Machine-learning estimates, not calculations

{"compound": "Ni₃N (10-11) deposited on Ag₃Sn (021)", "method": "estimated r2SCAN+rVV10", "interface separation energy [J/m2]": 2.99}
{"compound": "Cmcm Hf3AlN(001) on Pm-3m NdCd(110)", "method": "estimated r2SCAN+rVV10", "interface separation energy [J/m2]": 2.53}
{"compound": "Ag₃AsS₃ (11-20) deposited on PbS (100)", "method": "estimated r2SCAN+rVV10", "interface separation energy [J/m2]": 0.53}
{"compound": "P63/mmc Pm(0001) on Pnnm CrB4(001)", "method": "estimated r2SCAN+rVV10", "interface separation energy [J/m2]": 3.43}
{"compound": "BaSiO₃ (001) deposited on LaGaO₃ (110)", "method": "estimated r2SCAN+rVV10", "interface separation energy [J/m2]": 1.14}
{"compound": "β-Co (100) deposited on Tb₂O₂Te (103)", "method": "estimated r2SCAN+rVV10", "remark": "this method failed a lab check: work of separation", "interface separation energy [J/m2]": 1.71}
{"compound": "Er (10-10) deposited on WO₃ (001)", "method": "estimated r2SCAN+rVV10", "remark": "this method failed a lab check: work of separation", "interface separation energy [J/m2]": 4.23}
{"compound": "Pb (111) deposited on MgCl₂ (0001)", "method": "estimated r2SCAN+rVV10", "remark": "this method failed a lab check: work of separation", "interface separation energy [J/m2]": 0.23}
{"compound": "Pd₄Se (100) deposited on Pd₃B (001)", "method": "estimated r2SCAN+rVV10", "interface separation energy [J/m2]": 3.3}
{"compound": "cubic CdSe (100) deposited on Ba₂CaWO₆ (001)", "method": "estimated r2SCAN+rVV10", "interface separation energy [J/m2]": 1.09}
{"compound": "P63/mmc Tb(0001) on P42/mnm MgF2(110)", "method": "estimated r2SCAN+rVV10", "remark": "this method failed a lab check: work of separation", "interface separation energy [J/m2]": 0.94}
{"compound": "Cu (111) deposited on TmOI (001)", "method": "estimated r2SCAN+rVV10", "remark": "this method failed a lab check: work of separation", "interface separation energy [J/m2]": 0.53}
{"compound": "P₂O₅ (100) deposited on Sc₂O₃ (110)", "method": "estimated r2SCAN+rVV10", "interface separation energy [J/m2]": 0.61}
{"compound": "Fd-3m SrPd2(100) on Fm-3m ThN(100)", "method": "estimated r2SCAN+rVV10", "interface separation energy [J/m2]": 2.14}
{"compound": "P-6m2 WC(10-10) on P63/mmc Sr(10-11)", "method": "estimated r2SCAN+rVV10", "interface separation energy [J/m2]": 2.47}
{"compound": "tetragonal PbTiO₃ (210) deposited on KSmS₂ (10-14)", "method": "estimated r2SCAN+rVV10", "interface separation energy [J/m2]": 1.26}
{"compound": "SrSnO₃ (001)/CoAl (110) interface", "method": "estimated r2SCAN+rVV10", "remark": "this method failed a lab check: a work of adhesion's change between two substrates", "work of interfacial separation per unit area [J/m2]": 2.42}
{"compound": "Cu₂ZnGeTe₄ (001) deposited on cubic GeTe (100)", "method": "estimated r2SCAN+rVV10", "interface separation energy [J/m2]": 0.75}
{"compound": "I4/mcm Mo2B(001) on Pm-3m LaMg(110)", "method": "estimated r2SCAN+rVV10", "interface separation energy [J/m2]": 2.98}
{"compound": "Ti-terminated Ti₃AlC₂ (0001)/Sb (0001) interface", "method": "estimated r2SCAN+rVV10", "remark": "this method has passed no lab check, and failed one on pairs that react", "work of interfacial separation per unit area [J/m2]": 2.22}
{"compound": "ThNi₂ (10-11) deposited on AlGaN₂ (110) [wurtzite (10-10)]", "method": "estimated r2SCAN+rVV10", "remark": "this method failed a lab check: work of separation", "interface separation energy [J/m2]": 2.89}
{"compound": "Ni₃Sn₄ (001) deposited on TlCl (110)", "method": "estimated r2SCAN+rVV10", "remark": "this method failed a lab check: work of separation", "interface separation energy [J/m2]": 0.63}
{"compound": "Ba₃SnO (110) deposited on NaCl (100)", "method": "estimated r2SCAN+rVV10", "remark": "this method failed a lab check: work of separation", "interface separation energy [J/m2]": 0.29}
{"compound": "Ti-terminated CaTiO₃ (010)/Ni (001) interface", "method": "estimated r2SCAN+rVV10", "remark": "this method failed a lab check: a work of adhesion's change between two substrates", "work of interfacial separation per unit area [J/m2]": 1.79}
{"compound": "hexagonal Co (10-10) deposited on tetragonal YSi₂ (101)", "method": "estimated r2SCAN+rVV10", "interface separation energy [J/m2]": 3.6}
{"compound": "Fd-3m Si(110) on I41/a BaMoO4(001)", "method": "estimated r2SCAN+rVV10", "interface separation energy [J/m2]": 1.04}
{"compound": "CuAl₂ (110) deposited on Li₃P (0001)", "method": "estimated r2SCAN+rVV10", "remark": "this method failed a lab check: work of separation", "interface separation energy [J/m2]": 1.01}
{"compound": "P-3m1 La2O3(0001) on I41/a CaMoO4(001)", "method": "estimated r2SCAN+rVV10", "interface separation energy [J/m2]": 0.95}
{"compound": "KMgF₃ (100) deposited on Sr₂Nb₂O₇ (010)", "method": "estimated r2SCAN+rVV10", "interface separation energy [J/m2]": 1}
{"compound": "WN (10-10) deposited on Mo₃B₂ (100)", "method": "estimated r2SCAN+rVV10", "interface separation energy [J/m2]": 2.93}
{"compound": "Sb (0001) deposited on CaCO₃ (0001)", "method": "estimated r2SCAN+rVV10", "remark": "this method failed a lab check: work of separation", "interface separation energy [J/m2]": 0.23}
{"compound": "Pm-3m NbIr3(110) on Pnma Sb2S3(100)", "method": "estimated r2SCAN+rVV10", "remark": "this method failed a lab check: work of separation", "interface separation energy [J/m2]": 2.62}